Estimates for ideal, clean interfaces

crystal, functional, remark, result
rhombohedral LaCuO2(01-12) on cubic ZnGa2O4(100), ML-predicted r2SCAN+rVV10, -, ideal work of separation (W_sep) 1.6 J/m^2
cubic FeNi3(100) on tetragonal Ta4N5(001), ML-predicted r2SCAN+rVV10, -, ideal work of separation (W_sep) 2.9 J/m^2
Cr(110) on BaWO4(001) (scheelite structure), ML-predicted r2SCAN+rVV10, this method failed a lab check: a work of adhesion's change between two substrates, separation work 1.4 J/m^2
P63/mmc Sr(0001) on Fm-3m SrS(100), ML-predicted r2SCAN+rVV10, this method failed a lab check: work of separation, ideal work of separation (W_sep) 0.5 J/m^2
Pm-3m SrZrO3(110) on Pnma ThSe2(100), ML-predicted r2SCAN+rVV10, -, ideal work of separation (W_sep) 1.2 J/m^2
Sc(0001) on NaTaO3(120) (orthorhombic perovskite structure), ML-predicted r2SCAN+rVV10, this method failed a lab check: a work of adhesion's change between two substrates, separation work 2.4 J/m^2
tetragonal YSi2(103) on rhombohedral Y2C(0001), ML-predicted r2SCAN+rVV10, -, ideal work of separation (W_sep) 2.2 J/m^2
cubic Laves phase YNi2(100) on cubic AuZn(110), ML-predicted r2SCAN+rVV10, -, ideal work of separation (W_sep) 2.9 J/m^2
γ-AgI(110) on cubic PtP2(110), ML-predicted r2SCAN+rVV10, -, ideal work of separation (W_sep) 0.7 J/m^2
hexagonal Ti(10-10) on trigonal HfS2(0001), ML-predicted r2SCAN+rVV10, this method failed a lab check: work of separation, ideal work of separation (W_sep) 2.4 J/m^2
tetragonal Sn(110) on hexagonal MoC(11-20), ML-predicted r2SCAN+rVV10, -, ideal work of separation (W_sep) 2.3 J/m^2
Pm-3m KMgH3(110) on I-42d CuGaSe2(110), ML-predicted r2SCAN+rVV10, -, ideal work of separation (W_sep) 1.1 J/m^2